{"compound": "ZrMnSi2", "space_group": "No. 55", "method": "ML-r²SCAN", "incompressibility [GPa]": 138}
{"compound": "amorphous silicon yttrium aluminum oxynitride (Y/(Si+Y+Al) = 0.37, Al/(Si+Y+Al) = 0.13, N/(N+O) = 0.15)", "method": "ML-r2SCAN+rVV10", "remark": "a learned potential made the glass", "dens. [g/cc]": 3.7}
{"compound": "junction between ZnSe1−xTex (x = 0.1875) and Ge, coherently strained to (110)-oriented Si0.5625Ge0.4375", "method": "ML-HSE06 with spin–orbit coupling", "remark": "this method failed a lab check", "conduction band offset E_c(Ge) − E_c(ZnSe0.8125Te0.1875) [eV]": -0.2}
{"compound": "Gd5Si3 on AlGaSb2(110)", "method": "ML-r2SCAN with HSE06 band edges", "remark": "this method failed a lab check; 4f levels left out", "Schottky barrier to the conduction band [eV]": 0.3}
{"compound": "CaWO4", "space_group": "No. 141", "method": "ML-HSE06", "static ε_r": 8}
{"compound": "cubic NaBr(100)/tetragonal BaTiO3(210)", "method": "ML-r2SCAN+rVV10 with HSE06 band edges", "valence band offset E_v(NaBr) − E_v(BaTiO3) [eV]": -0.4}
{"compound": "Ba3Zn10Ga4AgRh3", "space_group": "No. 164", "method": "ML-r²SCAN", "heat of formation [eV atom⁻¹]": -0.3}
{"compound": "CaAsSb", "space_group": "No. 6", "method": "ML-r²SCAN", "remark": "without LO-TO splitting", "top zone-centre optical mode [cm-1]": 223}
{"compound": "Tl2SnI4", "space_group": "No. 148", "system": "(02-21) surface plane", "method": "ML-r2SCAN+rVV10", "specific surface energy [J m⁻²]": 0.2}
{"compound": "1L ZrNCl on a NbS2 electrode", "method": "ML-r2SCAN+rVV10", "ideal work of separation (unrelaxed) [J m⁻²]": 0.2}
{"compound": "amorphous Si0.72Pb0.19Na0.09O1.68", "method": "ML-r2SCAN+rVV10", "remark": "a learned potential made the glass", "E_form [eV atom⁻¹]": -2.7}
{"compound": "Al4SnO8", "space_group": "No. 12", "system": "Al–Sn antisite pair, charge: 0", "method": "ML-r²SCAN", "E_f (close antisite pair) [eV]": 0.6}
{"compound": "AgMg(110) on SiO2(0001) (quartz structure)", "method": "ML-r2SCAN+rVV10", "remark": "this method failed a lab check", "work of separation [J m⁻²]": 0.2}
{"compound": "Lu2Ta15Ru2", "space_group": "No. 10", "method": "ML-PBEsol", "incompressibility [GPa]": 182}
{"compound": "TlCoZrSe3", "space_group": "No. 90", "method": "ML-r²SCAN", "valence-band hole effective mass [m_0]": 3}
{"compound": "Fm-3m BaSe(100) on P63/mmc BN(0001)", "method": "ML-r2SCAN+rVV10 with HSE06 band edges", "valence band offset E_v(BaSe) − E_v(BN) [eV]": 2.2}
{"compound": "cubic CaF2(110) grown on trigonal SrSb2O6(10-12)", "method": "ML-r2SCAN+rVV10", "remark": "this method failed a lab check", "work of separation [J m⁻²]": 1.0}
{"compound": "AgAlSiS4", "space_group": "No. 82", "system": "aluminum-on-silicon antisite defect", "method": "ML-DD-RSH-CAM", "remark": "further charges may be stable", "(0/+) level relative to the valence band maximum [eV]": 0.5}
{"compound": "Ti3Ir–InP(100) interface", "method": "ML-r²SCAN", "interface energy per unit area [J m⁻²]": -0.4}
{"compound": "junction between GaAs1−xSbx (x = 0.625) and Al0.0625Ga0.9375As0.3125Sb0.6875, coherently strained to (001)-oriented InP", "method": "ML-HSE06 with spin–orbit coupling", "remark": "this method failed a lab check", "valence band offset E_v(GaAs0.375Sb0.625) − E_v(Al0.0625Ga0.9375As0.3125Sb0.6875) [eV]": 0.0}
{"compound": "GaPTe3", "space_group": "R-3", "system": "(0001) surface", "method": "ML-r²SCAN", "ionisation energy [eV]": 5.2}
{"compound": "Ca3ScRhO6", "space_group": "No. 167", "method": "ML-r²SCAN", "electron effective mass [m_0]": 6}
{"compound": "Ag2CdSnS4", "space_group": "I-42m", "system": "Ag vacancy", "method": "ML-r2SCAN with HSE06 band edges", "remark": "further charges may be stable", "(-/0) level relative to the valence band maximum [eV]": 0.1}
{"compound": "TiIr–BeTe(001) interface", "method": "ML-r²SCAN", "interface energy per unit area [J m⁻²]": 0.9}